Machine-learning estimates, not calculations

Within ML-estimated r2SCAN+rVV10, monoclinic Te2O5(001) deposited on hexagonal LiO(0001) is found to have a work of separation of 0.81 J/m². Within ML-estimated r2SCAN+rVV10, tetragonal MgF2(101) deposited on trigonal Mg3Sb2(01-11) is found to have a work of separation of 0.22 J/m². cubic LiCl(100) deposited on tetragonal SrO2(001) was studied in ML-estimated r2SCAN+rVV10, where its work of separation equals 0.68 J/m². antiperovskite Ti3AlC(100) deposited on hexagonal Cr2AlC(0001) was studied in ML-estimated r2SCAN+rVV10, where its work of separation equals 4.81 J/m².